Crystal, Space group, Theory, K0 [GPa]
La-Pd compound La2Pd7, R-3m, ML-r²SCAN, 128
Ac14O7Re2S7Se14, Cc, ML-r²SCAN, 63
C3CuSeY5, P-4m2, ML-r²SCAN, 97
In-Ga-Sn compound In2Ga2Sn, C2/m, ML-r²SCAN, 46.0